Surrogate-model predictions

Within estimated HSE06, Hf-site P paired with Hf-site As in monoclinic HfO2 is found to have a complex binding energy (neutral defects, energy cost of separating the pair) of 2.03 eV.
Si-site Ca paired with Si-site B in α-quartz SiO2 (P3221) was studied in surrogate HSE06 (remark: shallow levels aren't counted), where its charge-state transition level (+/0) referenced to the VBM equals 0.85 eV.
Within surrogate HSE06, an interstitial H atom paired with a substitutional Lu impurity in Si is found to have a complex binding energy ((Lu_Si-H_i)⁰ from Lu_Si⁻ + H_i⁺, energy cost of separating the pair) of 1.3 eV.
Within surrogate HSE06, an interstitial F atom paired with Ga-site Mo in GaN (remark: shallow levels aren't counted) is found to have a charge-state transition level (0/-) referenced to the VBM of 2.94 eV.
Within estimated HSE06, an interstitial Li atom paired with C-site O in 3C-SiC is found to have a complex binding energy (EF at the VBM, energy cost of separating the pair) of -1 eV.
Within ML-estimated HSE06, an interstitial Li atom paired with an interstitial F atom in monoclinic ZrO2 (P21/c) is found to have a complex binding energy ((F_i-Li_i)⁺ from F_i⁰ + Li_i⁺, energy cost of separating the pair) of 0.43 eV.
An interstitial Ni atom paired with P-site As in InP was studied in estimated HSE06, where its complex binding energy ((As_P-Ni_i)⁺ from As_P⁰ + Ni_i⁺, energy cost of separating the pair) equals 0.1 eV.
S_i migration in GaAs (charge state -2) was studied in ML-HSE06, where its migration barrier equals 1.14 eV.
Ga-site La paired with Ga-site K in monoclinic Ga2O3 was studied in estimated HSE06 (remark: shallow levels aren't counted), where its charge-state transition level (0/-) referenced to the VBM equals 1.57 eV.
Ca on B's site next to S on As's site in cubic BAs (F-43m) was studied in ML-estimated HSE06 (remark: shallow levels aren't counted), where its charge-state transition level (+/0) referenced to the VBM equals 0.11 eV.
O-site P paired with Ga-site Mg in monoclinic InGaZnO4 (P2/m) (an ordered alloy) was studied in ML-HSE06 (remark: shallow levels aren't counted), where its charge-state transition level (2+/0) referenced to the VBM equals 2 eV.
O-site S paired with Hf-site Ca in monoclinic HfZrO4 (Pc) (an ordered alloy) was studied in estimated HSE06 (remark: shallow levels aren't counted), where its charge-state transition level (6+/4+) referenced to the VBM equals 0.75 eV.
Within ML-predicted HSE06, Si-site Mg paired with Zr-site K in zircon-type ZrSiO4 is found to have a complex binding energy ((K_Zr-Mg_Si)⁰ from K_Zr⁰ + Mg_Si⁰, energy cost of separating the pair) of 1.93 eV.
An interstitial H atom paired with Sc-site Hf in C-type Sc2O3 was studied in ML-estimated HSE06, where its complex binding energy ((Hf_Sc-H_i)⁰ from Hf_Sc⁺ + H_i⁻, energy cost of separating the pair) equals 0.52 eV.
Within estimated HSE06, Al-site Si paired with Al-site Li in alpha-Al2O3 (R-3c) (remark: shallow levels aren't counted) is found to have a charge-state transition level (2+/+) referenced to the VBM of 0.41 eV.
Ga_i migration in β-Si3N4 (charge state +3) was studied in ML-r²SCAN, where its migration barrier equals 0.09 eV.
Ti-site Hf paired with O-site As in anatase TiO2 (I41/amd) was studied in estimated HSE06 (remark: shallow levels aren't counted), where its charge-state transition level (5+/3+) referenced to the VBM equals 2.34 eV.
Zn-site Ti paired with Zn-site Al in ZnO was studied in ML-predicted HSE06 (remark: shallow levels aren't counted), where its charge-state transition level (3+/2+) referenced to the VBM equals 1.89 eV.
Si-site Ti paired with N-site C in sinoite (Si2N2O) was studied in estimated HSE06, where its complex binding energy ((C_N-Ti_Si)⁰ from C_N⁰ + Ti_Si⁰, energy cost of separating the pair) equals -0.26 eV.
A missing In atom paired with In-site Al in CuAu-I ordered InGaAs2 (P-4m2) (an ordered alloy) was studied in surrogate HSE06 (remark: shallow levels aren't counted), where its charge-state transition level (0/-) referenced to the VBM equals 0.08 eV.
Zr_i migration in AlAs (charge state +1) was studied in ML-r²SCAN, where its migration barrier equals 2.11 eV.
Within surrogate HSE06, an interstitial H atom paired with an interstitial Be atom in alpha-SnO (P4/nmm) is found to have a complex binding energy ((Be_i-H_i)²⁺ from Be_i²⁺ + H_i⁺ + e⁻, energy cost of separating the pair) of -0.18 eV.
C on O's site next to S on O's site in bixbyite In2O3 (Ia-3) was studied in ML-estimated HSE06 (remark: shallow levels aren't counted), where its charge-state transition level (6+/4+) referenced to the VBM equals 1.19 eV.
Within ML-HSE06, Y-site La paired with Y-site Hf in cubic Y2O3 (remark: shallow levels aren't counted) is found to have a charge-state transition level (0/-) referenced to the VBM of 5.42 eV.